Machine-learning estimates, not calculations

With ML-predicted r²SCAN+rVV10, we obtain for Mo(110) on Al-terminated LiAlO2(101) (remark: this method failed a lab check: a work of adhesion's change between two substrates) a work of interfacial separation per unit area of 2.1 J/m2. Calculations on Fm-3m Ir(100) on C2/m Pt3Si(10-1) with ML-predicted r²SCAN+rVV10 yield an interface separation energy of 4.3 J/m2. With ML-predicted r²SCAN+rVV10, we obtain for the TiSi2-type RuAl2(111)/orthorhombic GaO2H(100) interface an interface separation energy of 1.4 J/m2. With ML-predicted r²SCAN+rVV10, we obtain for the bcc Li(110)/hexagonal Co(10-11) interface an interface separation energy of 2.4 J/m2. Calculations on the tetragonal ZrH2(101)/fcc Ag(111) interface with ML-predicted r²SCAN+rVV10 yield an interface separation energy of 1.8 J/m2. Calculations on Pnnm OsP2(010) on P21/c SrBiO3(011) with ML-predicted r²SCAN+rVV10 yield an interface separation energy of 1.5 J/m2. With ML-predicted r²SCAN+rVV10, we obtain for I4/mmm TiGa3(001) on P6/mmm LaGa2(10-12) an interface separation energy of 2.1 J/m2. Calculations on Im-3m V(110) on P63/mmc NiSb(10-11) with ML-predicted r²SCAN+rVV10 yield an interface separation energy of 3.7 J/m2. With ML-predicted r²SCAN+rVV10, we obtain for the γ′-Cu3Al(100)/hexagonal AuSn(10-11) interface an interface separation energy of 2.1 J/m2. With ML-predicted r²SCAN+rVV10, we obtain for the fcc Pt(100)/orthorhombic Cu3Sn(001) interface an interface separation energy of 3.8 J/m2. With ML-predicted r²SCAN+rVV10, we obtain for Fm-3m LaSb(100) on Pm-3m MgPd(110) an interface separation energy of 1.4 J/m2. With ML-predicted r²SCAN+rVV10, we obtain for the L21 Co2FeAl(110)/cubic YMg(100) interface an interface separation energy of 3.1 J/m2. With ML-predicted r²SCAN+rVV10, we obtain for the tetragonal Ta4N5(001)/orthorhombic VB(010) interface an interface separation energy of 3.2 J/m2. Calculations on P4/nmm ZrSiSe(001) on P4/mmm TlAlF4(001) with ML-predicted r²SCAN+rVV10 (remark: this method failed a lab check: work of separation) yield an interface separation energy of 0.3 J/m2. Calculations on the orthorhombic SiSe2(110)/defect chalcopyrite ZnIn2Se4(001) interface with ML-predicted r²SCAN+rVV10 yield an interface separation energy of 0.2 J/m2. Calculations on the cubic ZrMo2(110)/B2 ErMg(110) interface with ML-predicted r²SCAN+rVV10 yield an interface separation energy of 3.4 J/m2. With ML-predicted r²SCAN+rVV10, we obtain for I41/amd Sn(110) on Fm-3m Pd(100) an interface separation energy of 3.4 J/m2. Calculations on the skutterudite IrSb3(110)/monoclinic SrAl4O7(001) interface with ML-predicted r²SCAN+rVV10 yield an interface separation energy of 1.3 J/m2. Calculations on the fcc Ag(111)/monoclinic SrAl4O7(001) interface with ML-predicted r²SCAN+rVV10 (remark: this method failed a lab check: work of separation) yield an interface separation energy of 1 J/m2. Calculations on the tetragonal Mn2Au(110)/tetragonal MoSi2(001) interface with ML-predicted r²SCAN+rVV10 yield an interface separation energy of 2.8 J/m2. Calculations on the cubic YB6(110)/perovskite KMgH3(110) interface with ML-predicted r²SCAN+rVV10 (remark: this method failed a lab check: work of separation) yield an interface separation energy of 2.2 J/m2. With ML-predicted r²SCAN+rVV10, we obtain for the perovskite SrBiO3(010)/cubic Y2O3(110) interface an interface separation energy of 1.2 J/m2. Calculations on the α2-Ti3Al(10-10)/hexagonal Ru2B3(10-12) interface with ML-predicted r²SCAN+rVV10 yield an interface separation energy of 6.3 J/m2. Calculations on the bcc Na(110)/cubic AgBr(100) interface with ML-predicted r²SCAN+rVV10 (remark: this method failed a lab check: work of separation) yield an interface separation energy of 1.3 J/m2.